Crystal & Symmetry & System & Functional & Remark & Result \\
\hline
Si3N4 & P31c & C on N's site & an ML model of the study of a defect (r2SCAN, against HSE06's band edges) & further charges may be stable & defect formation energy at mid-gap under the most favorable growth conditions 1.3 eV \\
HgGa₄Sb₄Te & R3m, rhombohedral & vanadium-on-Hg substitution & ML-DD-RSH-CAM & further charges may be stable & charge-state transition level (−/0) referenced to the VBM 0.7 eV \\
film of BeO(0001)A on SnS₃(001) [P2₁/m] & - & - & ML-r2SCAN+rVV10 & this method failed a lab check & interface separation energy 0.5 J/m² \\
(114)-oriented Rh₄Y₃Ge surface & I4/mmm, tetragonal & - & ML-r2SCAN & - & work function Φ 3.5 eV \\